Estimated by a model fitted to DFT

Cd(0001)/tungsten carbide-type TaN(10−10) stack by surrogate r²SCAN+rVV10 (remark: this method has passed no lab check, and failed one on pairs that react) => work of separation 1 J/m²
Mg(0001)/Mg-terminated MgB$_2$(0001) stack by surrogate r²SCAN+rVV10 (remark: this method has passed no lab check, and failed one on pairs that react) => work of separation 1.5 J/m²
YPt$_3$(110) on Bi$_2$OS$_2$(001) by surrogate r²SCAN+rVV10 (remark: this method failed a lab check: work of separation) => work of separation 1.8 J/m²
Ta$_2$N(10-10) on TmTl(110) by surrogate r²SCAN+rVV10 => work of separation 3 J/m²
BiOBr(001) on Sr$_2$Si(001) by surrogate r²SCAN+rVV10 => work of separation 0.7 J/m²
GdAlO$_3$(100) on Sr$_2$GeSe$_4$(100) by surrogate r²SCAN+rVV10 => work of separation 0.9 J/m²
C2/m Ga2O3(100) on P63/mmc SrCuAs(10-10) by surrogate r²SCAN+rVV10 => work of separation 0.7 J/m²
P6/mmm La10Si8O3(10-10) on Fm-3m K2Se(111) by surrogate r²SCAN+rVV10 (remark: this method failed a lab check: work of separation) => work of separation 0.6 J/m²
IrO$_2$(100) on LaCuO$_3$(11-20) by surrogate r²SCAN+rVV10 => work of separation 3.3 J/m²
Sb$_2$Te(0001) on Hf$_3$Ge$_2$(100) by surrogate r²SCAN+rVV10 => work of separation 1.9 J/m²
P-6m2 TaN(10-10) on Cmcm AgCuS(010) by surrogate r²SCAN+rVV10 (remark: this method failed a lab check: work of separation) => work of separation 0.5 J/m²
Rb$_2$Te(111) on Zr$_2$N$_2$S(0001) by surrogate r²SCAN+rVV10 => work of separation 0.4 J/m²
WB(001) on YSb(100) by surrogate r²SCAN+rVV10 => work of separation 2.1 J/m²
ZrH$_2$(101) on ilmenite-type CaSnO$_3$(01-12) by surrogate r²SCAN+rVV10 (remark: this method failed a lab check: work of separation) => work of separation 1.7 J/m²
Hf$_5$Si$_3$(0001) on Nb$_3$Sn(111) by surrogate r²SCAN+rVV10 => work of separation 4.4 J/m²
Ti$_2$GaN(0001) on TmTl(111) by surrogate r²SCAN+rVV10 => work of separation 3 J/m²
Rh(001)/Li$_3$PO$_4$(110) stack by surrogate r²SCAN+rVV10 (remark: this method failed a lab check: a work of adhesion's change between two substrates) => work of separation 0.7 J/m²
In(110) on Sc$_2$C(01-11) by surrogate r²SCAN+rVV10 => work of separation 1.9 J/m²
Pt$_2$Ge(10-11) on PtSn$_2$(110) by surrogate r²SCAN+rVV10 => work of separation 2.3 J/m²
P63/mmc Re(0001) on Pm-3m HoMg(110) by surrogate r²SCAN+rVV10 => work of separation 3.4 J/m²
PtGe(101) on Hf(0001) by surrogate r²SCAN+rVV10 => work of separation 4.2 J/m²
CuTe(001) on rhombohedral LaAlO$_3$(01-12) by surrogate r²SCAN+rVV10 (remark: this method failed a lab check: work of separation) => work of separation 0.3 J/m²
Cu$_3$Ge(001) on NdSe(100) by surrogate r²SCAN+rVV10 => work of separation 1.6 J/m²
MoP(0001) on YScO$_3$(110) by surrogate r²SCAN+rVV10 (remark: this method failed a lab check: work of separation) => work of separation 1.8 J/m²